Learned estimates of DFT results for real and hypothetical materials (not first-principles results):

[ML-DFT (r2SCAN)] ZrPa3V8 (P3m1, #156): DOS(E_F) = 1.2 per eV per atom
[ML-DFT (r2SCAN)] MgIrIn4 (P4212, #90): spectral reflectance R(λ) at 650 nm = 59 %
[ML-DFT (r2SCAN)] Ti3ZnN (Pm-3m, #221): lowest volume plasmon energy E_p = 14 eV
[ML-r2SCAN+U] Ge4O5 (Cmcm, #63): vibrational energy at 0 K = 62 meV atom⁻¹
[ML-DFT (r2SCAN)] Mg2Cu4Ga3 (C2/m, #12): Debye sound velocity v_D = 2.8 km/s
[ML-DFT (r2SCAN)] CaCu5Si (Cmcm, #63): DOS at the Fermi level = 0.37 per eV per atom
[ML-DFT (r2SCAN)] Ba4SbRh3O12 (C2/m): estimated band gap with SOC = 0.1 eV
[ML-HSE06+D3] CaGaSiN3 (P21, #4): estimated band gap with SOC = 4.6 eV